Approximate values from a learned model for materials that may not exist.

Calculations on monolayer GeS on Ag(111) with ML-r²SCAN+rVV10 yield a unrelaxed work of separation of 0.81 J/m².